crystal, space group, theory, absorptive part of the interband relative permittivity at 1.25 eV
CaMn₂Co₅, No. 63, ML-r²SCAN, 31
YbPd, Pm-3m, ML-r²SCAN, 29
Pt₂AlFe₃, No. 164, ML-r²SCAN, 25
La₄Ni₃Ga₁₆, No. 123, ML-r²SCAN, 42
Sc₁₀Ge₄N₃, No. 139, ML-r²SCAN, 16
Ca₃AuSb, No. 11, ML-r2SCAN+rVV10, 12
Y₂Pd₂Al, No. 71, ML-r²SCAN, 28
Ca₂Ga, No. 12, ML-r²SCAN, 23
PdPtNiAl, No. 216, ML-r²SCAN, 29
Ta₁₄NbRh, No. 65, ML-r²SCAN, 26
Ti₂CrS, No. 160, ML-r²SCAN, 33
GaPd6W3Au2, P-3m1, ML-r²SCAN, 34
Y₃Rh₃SiP₂, No. 189, ML-r²SCAN, 17
Sc₁₂Co₁₀As₅Au₆, No. 10, ML-r²SCAN, 25
IrPd₃S₄, No. 115, ML-r2SCAN+rVV10, 8
Ca4CoIn3, R3, ML-r²SCAN, 28
Ti₁₀Nb₃AlSb₇, No. 161, ML-r²SCAN, 31
LaYMn2Zn2Pt2, P-3m1, ML-r²SCAN, 27
Ca₂Zn₂As, No. 65, ML-r²SCAN, 10
Rh4ZnSi2, C2/m, ML-r²SCAN, 24
Y₈GeP₃Se₄, No. 166, ML-r²SCAN, 1.4
Li2Pt4Si3, Cmce, ML-r²SCAN, 29
ReFe₃Os₄, No. 160, ML-r²SCAN, 54
TaNbVTe₆, No. 8, ML-r2SCAN+rVV10, 12
La₇In₃N₂, No. 65, ML-r²SCAN, 29
YCo₂Zn₄, No. 139, ML-r²SCAN, 29
Ca2GaZn4Al3, P-4m2, ML-r²SCAN, 13
Sr₂NiC₄, No. 72, ML-r²SCAN, 9
Mg₃Zr₂Ti₂, No. 65, ML-r²SCAN, 50
YMnO, No. 64, ML-r²SCAN, 12
FeAuIr2, P4/mmm, ML-r²SCAN, 54
Zr₂PtAl₃, No. 166, ML-r²SCAN, 29